Q: What does ML-r2SCAN give for orthorhombic Pd$_2$Si$_2$Cu (101) (No. 71)?
A: The E$_{vac}$ − E$_F$ is 4.78 eV.